Crystal, Space group, Method, Phonon free energy at 50 K [meV atom⁻¹]
AgAl5S8, P-42m, ML-r²SCAN+rVV10, 50.1
AgCr4MgSe8, F-43m, ML-r2SCAN, 30.9
RbBa4CuO4(CO3)2, I-42m, ML-r2SCAN, 71.3
Mg2MnMoF6, P2_1/c, ML-r²SCAN+U, 49.6
CrSiO3, C2/c, ML-r²SCAN+U, 87.9
Cs4Rb2In2RhF12, I4/mmm, ML-r²SCAN+U, 31.2
MgBeTe2As4, I-4, ML-r2SCAN, 34.5
SrGe2Ga2O8, Pnma, ML-r2SCAN, 71.3
GeCa3F8, Pm-3m, ML-r2SCAN, 44.0
MnPdPt2O6, P2/m, ML-r²SCAN+U, 71.3
CsGe3S2, P-3m1, ML-r²SCAN+rVV10, 29.9
Al2Cr3In6GaO18, P4nc, ML-r²SCAN+U, 70.9
Ca5Cr3O12Br, P6_3, ML-r²SCAN+U, 63.9
PrNiTeO6, C2, ML-r²SCAN+U, 70.0
Cs2BaCu(NO2)6, Fmmm, ML-r2SCAN, 80.0
Cd2SiAg2Te4S, Cm, ML-r²SCAN+rVV10, 22.9